Rough figures, taken from calculations and perturbed at random.

The binding energy (neutral pair from neutral constituents, positive means attraction) that approximate HSE assigns to the complex formed by a substitutional P impurity at the Si site and a substitutional Be impurity at the Si site in 4H-silicon carbide is 3.6 eV.
Density functional theory with approximate r²SCAN puts the metastable (2−/3−) level relative to the valence band maximum for the complex formed by a substitutional Sr impurity at the Zr site and a substitutional La impurity at the Zr site in monoclinic zirconia at 0.81 eV.
The short answer is that the approximate r2SCAN+rVV10 with HSE06 band edges band offset CBM(InGaP2) − CBM(AlF3) for P-4m2 InGaP2(100) [zincblende (110)] on R-3c AlF3(10-14) is about -2.6 eV.
For a system consisting of the complex formed by a substitutional Hf impurity at the Ge site and a substitutional Al impurity at the Ge site in hexagonal germanium dioxide (remark: the host may rearrange around Al_Ge–Hf_Ge(+1)), the approximate HSE donor ionization energy (+/0) is about 4.99 eV.
When the S-decorated Cu Σ5(310) grain boundary (one S in void 1, one substituting for Cu at the compressed site) is treated with approximate r²SCAN, the segregation energy per point defect is -1.1 eV.
In the case of Sb_N at the Al0.25Ga0.75N/GaN(0001) interface (2.85×10¹⁴ per cm²), the dopant energy at the interface relative to that in bulk Al0.25Ga0.75N from approximate r²SCAN is about -0.5 eV.
The approximate HSE functional places the (+/−) level relative to the valence band maximum for Cl on O's site next to Y on Al's site in alpha-Al2O3 (R-3c) (remark: the host may rearrange around Cl_O–Y_Al(-1)) at about 8.2 eV.
We report the approximate HSE interface segregation energy E_seg with respect to bulk Ge for Zn in place of Ge or Si at the interface of Ge on Si(110) (1.59×10¹⁴ per cm²) as about 0.10 eV.
System: the complex formed by a substitutional N impurity at the O site and a substitutional Mg impurity at the Al site in rhombohedral lanthanum aluminate; functional: approximate HSE; binding energy (Mg(Al) (q = -1) + N(O) (q = +4) -> (Mg(Al)–N(O)) (q = +3), positive means attraction): 1.72 eV.
Within the approximate r2SCAN+rVV10 approximation, the work of separation W_sep for Cmcm Hf3AlN(001) on P-4m2 InGaAs2(112) [zincblende (110)] (remark: this method failed a lab check: work of separation) takes the value about 2.48 J m-2.
